Estimates from a network trained on simulations for possibly hypothetical materials (not simulated directly):

ML-r2SCAN+rVV10 predicts that ordered Sr0.5Ca1.5Ni [C2/m] has an absolute spin polarisation at the Fermi level of 4.1 %.

ML-DFT-r2SCAN predicts that RaRu2O5 [Cmcm] has an absolute spin polarisation at the Fermi level of 0.1 %.